* hexagonal LaSiO3H in No. 190: ML-r²SCAN G-modulus 52 GPa
* Ta2Ga3Pd8Au in C2/m: ML-r²SCAN G-modulus 56 GPa
* triclinic K8Na7ZrAl2O9F7 in No. 2: ML-r²SCAN G-modulus 24.5 GPa
* BeSnP2 in P-4m2: ML-r2SCAN+rVV10 G-modulus 55 GPa
* trigonal La2FeAlSi2 in No. 164: ML-r²SCAN G-modulus 48.7 GPa
* tetragonal AlCoCu2Pd6S2O2 in No. 119: ML-r²SCAN G-modulus 36.0 GPa
* Ca6In4Sb3S18 in I4: ML-r2SCAN+rVV10 G-modulus 22.3 GPa
* trigonal InMn2P2 in No. 164: ML-r²SCAN G-modulus 27.0 GPa
* orthorhombic Y3Al5In2NiPd6 in No. 25: ML-r²SCAN G-modulus 38.5 GPa
* Mg8In3Sn2 in Cmmm: ML-r²SCAN G-modulus 23.5 GPa
* trigonal ordered Ta0.75Nb0.25W3C6 in No. 162: ML-r²SCAN G-modulus 238 GPa
* triclinic TiV5(PO4)6 in No. 1: ML-r2SCAN+U G-modulus 55 GPa